rhombohedral Rb$_2$Ba$_3$Sr$_8$Te$_{12}$(0001) surface (R$\bar{3}$m, No. 166) | ML-r²SCAN+rVV10 | VBM depth below vacuum: 1.99 eV
amorphous SiO$_2$/HfO$_2$ gate stack with 75% Lu–25% Nd oxide dipole layer | ML-r2SCAN (remark: a learned potential made the glass; this method failed a lab check; the HfO2 is largely crystalline) | ΔVt: -0.326 V